These calculated values have been blurred a little, so none is exact.

The approximate HSE06 + SOC functional places the barrier height for electrons going from In0.8125Al0.1875As0.4375P0.5625 to InP for the interface of In0.8125Al0.1875As0.4375P0.5625 with InP grown on InP(001) at 0.10 eV.
Applied to the interface of Si with Ge0.40625Si0.59375 grown on Si(110), approximate HSE06 + SOC gives the barrier height for electrons going from Si to Si0.59375Ge0.40625 as about 0.39 eV.
The approximate HSE06 + SOC barrier height for electrons going from In0.375Ga0.625As to In0.125Al0.875As0.6875Sb0.3125 for the interface of Ga0.625In0.375As with In0.125Al0.875As0.6875Sb0.3125 grown on InP(001) is about 0.85 eV.
Going by approximate HSE06 + SOC, the barrier height for electrons going from Cd0.5625Mg0.4375Te to InSb for the interface of Mg0.4375Cd0.5625Te with InSb grown on InSb(110) (remark: this method failed a lab check: barrier for electrons) should be about -1.0 eV.
The entry for the interface of Sr0.5Ba0.5TiO3 with YInO3 grown on Ba0.5Sr0.5TiO3(001) (remark: this method failed a lab check: barrier for electrons) records the approximate dielectric-dependent hybrid + SOC barrier height for electrons going from Ba0.5Sr0.5TiO3 to YInO3 as 1.21 eV.
